Surrogate-model predictions

tetragonal SnF4(001)/tetragonal Bi2O2Se(103) by ML-predicted r2SCAN+rVV10 → work of separation 0.35 J/m²
α-Po(100)/tetragonal MoSi2(001) by ML-predicted r2SCAN+rVV10 → work of separation 1.73 J/m²
rhombohedral PdCoO2(01-15)/cubic BaMoO3(110) by ML-predicted r2SCAN+rVV10 → work of separation 1.53 J/m²
Fm-3m HoS(100) on I4/mmm Pt2Si(112) by ML-predicted r2SCAN+rVV10 → work of separation 2.05 J/m²
hexagonal LaCu2(10-11)/rhombohedral Ge4As2Te7(0001) by ML-predicted r2SCAN+rVV10 (remark: this method failed a lab check: work of separation) → work of separation 1.27 J/m²
cubic Co2MnSi(111)/orthorhombic Ba2ZnBi2(110) by ML-predicted r2SCAN+rVV10 (remark: this method failed a lab check: work of separation) → work of separation 1.76 J/m²
Pm-3m NbRh3(100) on I4/mmm TiAl3(101) by ML-predicted r2SCAN+rVV10 → work of separation 4.64 J/m²
rhombohedral LiPb(10-11)/monoclinic HfO2(10-1) by ML-predicted r2SCAN+rVV10 (remark: this method failed a lab check: work of separation) → work of separation 1.47 J/m²